Estimated by a model fitted to DFT

{"compound": "Cu(111)/AlN(112̄0)", "method": "ML-estimated r2SCAN+rVV10", "remark": "this method failed its lab check", "interface separation energy [J m⁻²]": 1.8}
{"compound": "NbIr(110) (P4/mmm) on TiN(100) (Fm3̄m)", "method": "ML-estimated r2SCAN+rVV10", "work of separation per unit area [J m⁻²]": 2.96}
{"compound": "YAg(100) (Pm3̄m) on TaB₂(101̄1) (P6/mmm)", "method": "ML-estimated r2SCAN+rVV10", "work of separation per unit area [J m⁻²]": 3.11}
{"compound": "NiAl(110)/C49-structured TiSi₂(001)", "method": "ML-estimated r2SCAN+rVV10", "remark": "this method has passed no lab check, and failed one on pairs that react", "interface separation energy [J m⁻²]": 2.85}